Calculated results with some random noise added

- quartz-type germanium oxide, phosphorus atom occupying a germanium lattice site next to a phosphorus atom occupying a germanium lattice site: approximate HSE06 E_b (positive means attraction) for E_F = E_v + E_g/2 -1.37 eV
- wurtzite AlN in P63mc, Sc on Al's site next to a vacancy of Al: approximate HSE06 (remark: Sc_Al–v_Al can rearrange into a lower defect; v_Al can rearrange into a lower defect) E_b (positive means attraction) for neutral defects 0.13 eV
- c-elemental silicon, vacancy next to a substitutional tellurium atom: approximate HSE06 (remark: the host may rearrange around v_Si(-2)) E_b (positive means attraction) for (Te_Si–V_Si)[1−] from Te_Si[1+] + V_Si[2−] 3.08 eV
- 4H-carborundum, vanadium atom occupying a silicon lattice site next to a chlorine atom occupying a carbon lattice site: approximate HSE06 E_b (positive means attraction) for (Cl_C–vanadium_Si)[1+] from Cl_C[2+] + vanadium_Si[1−] 1.46 eV